crystal	functional	remark	electron Schottky barrier [eV]
Si(001)/Ti2Ga3 interface, with Se segregated at the interface	ML-r²SCAN with HSE06 band edges	this method failed a lab check	0.28
β-Ga2O3(100)/Hf5Sn3 interface	ML-r²SCAN with HSE06 band edges	this method failed a lab check	0.12
Si(001)/Hf5Si3 interface, with Se segregated at the interface	ML-r²SCAN with HSE06 band edges	this method failed a lab check	0.27
Si(111)/Hf5Si3 interface, with B segregated at the interface	ML-r²SCAN with HSE06 band edges	this method failed a lab check	0.45
ZnO(10-10)/Pt3Sn interface	ML-r²SCAN with HSE06 band edges	this method failed a lab check	0.19
RuGa on ZnO(0001)	ML-r²SCAN with HSE06 band edges	this method failed a lab check	-0.18
β-Ga2O3(010)/W interface	ML-r²SCAN with HSE06 band edges	this method failed a lab check	0.36
Si(001)/Ni2P interface, with Er segregated at the interface	ML-r²SCAN with HSE06 band edges	this method failed a lab check; 4f levels left out	0.33
AlN(10-10)/Y3Si5 interface	ML-r²SCAN with HSE06 band edges	this method failed a lab check	2.32
ZnO(0001)/Ag3Sn interface	ML-r²SCAN with HSE06 band edges	this method failed a lab check	-0.22
4H-SiC(0001)/Ti3Au interface	ML-r²SCAN with HSE06 band edges	this method failed a lab check	1.01
N-terminated diamond(110)/ZrRh3 interface	ML-r²SCAN with HSE06 band edges	this method failed a lab check	2.65
TaRh3 on GaAs(110)	ML-r²SCAN with HSE06 band edges	this method failed a lab check	0.58
Ga2AsP(001)/CaSn3 interface	ML-r²SCAN with HSE06 band edges	this method failed a lab check	0.91
GaN(0001)/V3Pt interface	ML-r²SCAN with HSE06 band edges	this method failed a lab check	0.48
Ga2AsSb(110)/Pt2Sn3 interface	ML-r²SCAN with HSE06 band edges	this method failed a lab check	0.24
Si(111)/Mg5Ga2 interface, with Te segregated at the interface	ML-r²SCAN with HSE06 band edges	this method failed a lab check	0.39
c-BN(110)/NbB2 interface	ML-r²SCAN with HSE06 band edges	this method failed a lab check	2.99
CdTe(110)/Sc2Pt interface	ML-r²SCAN with HSE06 band edges	this method failed a lab check	-0.12
InAlP2(110)/PdGa interface	ML-r²SCAN with HSE06 band edges	this method failed a lab check	1.22
Si(111)/ScZn interface	ML-r²SCAN with HSE06 band edges	this method failed a lab check	0.18
AlGaN2(10-10)/Zr6FeAl2 interface	ML-r²SCAN with HSE06 band edges	this method failed a lab check	1.56
AlGaN2(0001)/Rh2Ge interface	ML-r²SCAN with HSE06 band edges	this method failed a lab check	1.89
AlN(000-1)/NbPt2 interface	ML-r²SCAN with HSE06 band edges	this method failed a lab check	2.72
diamond(111)/CoAl interface	ML-r²SCAN with HSE06 band edges	this method failed a lab check	4.26
PdH on BAs(001)	ML-r²SCAN with HSE06 band edges	this method failed a lab check	1.31
ScSb on AlGaN2(10-10)	ML-r²SCAN with HSE06 band edges	this method failed a lab check	1.66
W2B on H-terminated diamond(001)	ML-r²SCAN with HSE06 band edges	this method failed a lab check	4.84
IrSi on AlGaN2(10-10)	ML-r²SCAN with HSE06 band edges	this method failed a lab check	1.71
CdTe(001)/Be5Au interface	ML-r²SCAN with HSE06 band edges	this method failed a lab check	0.25
6H-SiC(0001)/WGe2 interface	ML-r²SCAN with HSE06 band edges	this method failed a lab check	1.25
Sc5Si3 on Si(001), with segregated Er	ML-r²SCAN with HSE06 band edges	this method failed a lab check; 4f levels left out	0.13